Rough figures, taken from calculations and perturbed at random.

What does approximate HSE06 hybrid DFT give for the transition level below conduction band (+2/0) of the Cl-F pair (ClO–FO) in β-Ga2O3 (remark: the host may rearrange around Cl_O–F_O(0); at or just beyond a band edge in HSE06)? about -0.23 eV.
In the approximate HSE06 hybrid DFT description of the B-vacancy pair (BAl–VN) in wurtzite AlN (P6_3mc, no. 186) (remark: B_Al–v_N can rearrange into a lower defect), the transition level below conduction band (+2/+1) is 4.19 eV.
For the F-H pair (F_O–H_i) in theta-Al2O3 (C2/m, no. 12), we find the approximate HSE06 hybrid DFT transition level below conduction band (+2/0) to be 3.13 eV.
With exchange and correlation described by approximate HSE06 hybrid DFT, the transition level below conduction band (0/-2) for the Cl-Ta pair (ClO–TaZr) in monoclinic O2Zr (P2_1/c, no. 14) is about 0.26 eV.
Note that the approximate HSE06 hybrid DFT transition level below conduction band (-1/-2) for C on N's site next to Ca on Ga's site in wurtzite GaN (P63mc) is about 0.7 eV.
For the N-Nb pair (NO–NbZr) in monoclinic O2Zr, we find the approximate HSE06 hybrid DFT transition level below conduction band (-1/-2) to be about 0.16 eV.
In approximate HSE06 hybrid DFT, the transition level below conduction band (+3/+1) associated with Zr on Ga's site next to a vacancy of O in β-Ga2O3 (C2/m) (remark: Zr_Ga–v_O(+3) has rearranged away from the named sites) is 1.6 eV.
For the transition level below conduction band (+2/+1) of the F-Sc pair (FO–ScMg) in rock-salt MgO, approximate HSE06 hybrid DFT yields about 1.5 eV.
Going by approximate HSE06 hybrid DFT, the transition level below conduction band (+1/0) for Li on Ga's site next to Ti on Ga's site in β-Ga2O3 (C2/m) should be 3.0 eV.
Question: For the Nb-Sr pair (NbZr–SrZr) in monoclinic O2Zr (P2_1/c, no. 14) (remark: the host may rearrange around Nb_Zr–Sr_Zr(+2); a lower state of Nb_Zr–Sr_Zr(+2) may be missing; the host may rearrange around Nb_Zr–Sr_Zr(+1)), what is the transition level below conduction band (+2/+1) in approximate HSE06 hybrid DFT? Answer: about 4.41 eV.
If approximate HSE06 hybrid DFT is used for the Si-vacancy pair (SiGe–VGe) in Ge-I (remark: Si_Ge–v_Ge(-4) is lower with its parts further apart; at or just beyond a band edge in HSE06), the resulting transition level below conduction band (-3/-4) is -0.07 eV.
The entry for Ga on Si's site next to Ga on Si's site in 4H-SiC (P63mc) records the approximate HSE06 hybrid DFT transition level below conduction band (-1/-2) as about 2.1 eV.
Modelling a vacancy of O next to a vacancy of Si in ZrSiO4 (I41/amd) (remark: the host may rearrange around v_O–v_Si(+1); v_O–v_Si can rearrange into a lower defect) with approximate HSE06 hybrid DFT, one finds that the transition level below conduction band (+1/-2) is about 3.66 eV.
The table lists the approximate HSE06 hybrid DFT transition level below conduction band (+1/-1) for the Nb-O pair (Nb_Zr–O_i) in monoclinic O2Zr (remark: Nb_Zr–O_i(+1) is lower with its parts further apart) as 2.9 eV.
For the transition level below conduction band (-2/-3) for the vacancy-vacancy pair (VCa–VCa) in fluorite CaF2 (remark: the host may rearrange around v_Ca–v_Ca(-2); v_Ca–v_Ca(-3) may not be converged), the approximate HSE06 hybrid DFT value is about 6.39 eV.
